Surrogate-model predictions

Compound; Theory; Ideal work of separation [J/m²]
film of Pm-3m YAg (100) on P63/mcm Nb5N6 (10-10); ML-predicted r2SCAN+rVV10; 4.66
film of C2/m Ni3Sn4 (100) on Pm-3m CoGa (111); ML-predicted r2SCAN+rVV10; 3.5